Neither calculated nor measured, every value below is a machine-learned model's estimate of what the named method would find. Some random noise has been added.

If surrogate HSE06 is used for the Ag-on-Si substitution and Ga substituting for Si on neighbouring sites in SiGe, ordered as zinc blende (the real alloy is random), the resulting neutral-state binding energy is 0.2 eV.
This section concerns Sn(100) deposited over an amount of F equivalent to 0.17 ML on Mo5Si3(101) (W5Si3 structure) (remark: not checked against measurements), whose work of separation (relaxed separated slabs minus the joined interface, per unit area, with the impurity on its preferred side) in surrogate r2SCAN is 1.3 J/m².
The surrogate HSE06 number for the incremental binding energy (separate cluster and interstitial minus the combined complex, all neutral) of a monovacancy with two Be substituted in its first shell in germanium with interstitial Ta attached is 3.2 eV.
Evaluating the interfacial segregation energy for NbGe2 on Si(001) with interstitial Ru at the interface (remark: an idealized interface) with surrogate r2SCAN gives -2.1 eV.
The surrogate HSE06 value of the sequential binding energy (energy with which the preformed neutral cluster holds one further neutral interstitial) for Si (Fd-3m) containing an extra C atom between lattice sites attached to a cluster of three Zn substituted next to a vacancy is about 3.41 eV.
Method: surrogate r2SCAN; property: interfacial segregation energy (energy at the preferred interface site, taking the semiconductor interior as zero); structure: a single Sb atom replacing Si placed at the VGe2 (CrSi2 type)-on-Si(001) interface (remark: an idealized interface); value: -1.05 eV.
In surrogate r2SCAN, the relaxed separation work (lower of the values for leaving the impurity on the film or on the substrate) associated with W(110) deposited over an amount of O equivalent to 0.91 ML on TiN(110) (rock salt structure) (remark: not checked against measurements) is about 2.0 J/m2.
Within surrogate r2SCAN, the interfacial dopant segregation energy for a single Ta interstitial at the boundary between Si(001) and a film of NiGe (MnP type) (remark: an idealized interface) comes to about -2.8 eV.
This section concerns Cr(110) in contact with anti-CdI2-type Ta2C(01-12) across an interface containing F impurities at 1.3e15 cm⁻² (remark: this method has passed no lab check, and failed one on pairs that react), whose relaxed work of separation (cost per unit area of detaching the film, with the impurity on the more favourable face) in surrogate r2SCAN+rVV10 is 1.1 J/m2.
With surrogate HSE06, the neutral-pair binding energy (positive when the pair is more stable than its separate neutral parts) for Si (Fd-3m) containing Zr at a site normally held by Si and Mn at a site normally held by Si as nearest neighbours is about 1.9 eV.
The surrogate r2SCAN segregation energy (minimum dopant energy over interface sites minus its energy within the semiconductor) for an interstitial Ti atom sitting between the ScP film and the Si(001) surface (remark: an idealized interface) is -0.32 eV.
For reference, the surrogate r2SCAN segregation energy (minimum dopant energy over interface sites minus its energy within the semiconductor) for one Ag atom in an interstitial position at the interface that Si(111) forms with K (remark: an idealized interface) is -2.5 eV.
For substitutional La on the B site and the Bi_N substitutional defect in adjacent positions in the cubic BN lattice, we find the surrogate HSE06 binding energy (cost of moving the two defects far apart, all species neutral) to be about -1.52 eV.
As for the Cr interstitial at the interface of Si(111) with an overlayer of Re (remark: an idealized interface), the interfacial segregation energy (energy at the preferred interface site, taking the semiconductor interior as zero) with surrogate r2SCAN comes out at about -2.24 eV.
The entry for Ge (Fd-3m) containing one Ta atom in an interstitial position and O on the Ge sublattice as nearest neighbours records the surrogate HSE06 defect-pair binding energy (all species neutral, positive for attraction) as 3.0 eV.
The short answer is that the surrogate HSE06 neutral-pair binding energy for Ge (Fd-3m) with Te at a site normally held by Ge sitting right next to an extra Ru atom between lattice sites is 1.35 eV.
The predicted binding energy (energy released when two neutral defects form a neutral pair) for the nearest-neighbour pair of Re on a host lattice site and Ru on the Ge sublattice in germanium, using surrogate HSE06, is about 1.12 eV.
Within surrogate r2SCAN, the relaxed film-substrate work of separation for a film of Pd(001) on C-ended tungsten carbide-type WC(0001) with 4.6e14 atoms/cm² of H at the interface (remark: not checked against measurements) comes to 3.9 J/m².
